Surrogate-model predictions for possibly hypothetical materials (not calculations)

## (101) Ag1 Cd1 Sr1 surface (space group Pnma)
an ML model of the study of adsorption in HSE06 (starting from r2SCAN's structures) results
adsorption energy of OH by HSE06: -1.53 eV

## CaZrPdIn (space group P4mm)
ML-r2SCAN results
energy of formation: -0.55 eV/atom